Estimates, from a fitted model

# ML-estimated formation energy [eV per atom]; ML-estimated θ_D [K]; ML-estimated total thermal conductivity [W/(cm K)]; ML-estimated highest phonon frequency ω_max [cm⁻¹]; ML-estimated bulk modulus B [GPa]
magnesium orthoarsenate | -2.39, 516, 0.0483, 950, 82
AgNaS | -0.70, 255, 0.0092, 239, 44.8
AuLuS3 | -1.09, 189, 0.0262, 400, 47.9
rhombohedral NaS3Ta (R3c) | -1.17, 250, 0.0122, 427, 51
aluminium monofluoride | -2.57, 495, 0.056, 455, 57
Ge4Pd3 | -0.40, 277, 0.234, 242, 123
La2MnN3 | -1.39, 383, 0.0382, 640, 136
HfO2Ta | -2.58, 380, 0.132, 556, 235
AgF2O2V | -2.08, 254, 0.0096, 914, 48.0
Pt2Zn3 | -0.50, 292, 0.69, 227, 152
NdGaCu2O5 | -2.04, 410, 0.0333, 697, 117
LuMn2 | -0.15, 295, 0.056, 260, 91
ErI3H2Br2 | -1.01, 111, 0.0090, 1457, 11.4
AgCl6Rb2Sc | -2.08, 197, 0.0061, 331, 26.4
Ce5Ir3 | -0.72, 151, 0.0148, 185, 70
HfSnSe4 | -0.94, 188, 0.0219, 246, 34.2
Sc3Si2 | -0.92, 513, 0.0414, 374, 94
AsCl2Li5 | -1.39, 408, 0.0259, 405, 27.0
Tl2Se3 (Ia-3) | -0.23, 122, 0.0052, 220, 22.7
As5CeFe2O17 | -1.80, 403, 0.0368, 972, 74
Co2F6Sr | -2.94, 363, 0.0246, 488, 70
sulfur monoxide | -0.85, 205, 0.0433, 947, 9.1
AsH6CO3F6 | -1.48, 240, 0.0088, 2789, 12.4
Ag3BiS3 | -0.21, 134, 0.00284, 306, 32.2